Estimates, from a fitted model

For each compound: ML-estimated atomic volume Ω [Å³]; ML-estimated melting point T_m [kelvin]; ML-estimated polycrystalline Young's modulus [gigapascals]; ML-estimated bulk modulus [GPa]
Ba2Ni3Cl2O4 | 17.80 1700 70 54
CsCd2Cl5 | 28.5 810 23.8 18
Dy2(H4PSe6)(H6PSe6)·2H2O | 18.23 600 20.3 16
Zn5InGaTe8 | 29.5 1200 52 40
Gd6MnN10 | 13.67 1800 177 150
RbCrV2O7 | 14.06 1400 83 57
Pr3Sb13Rh4 (No. 223) | 24.2 1400 113 100
LiNiH4SO6F | 9.23 780 64 49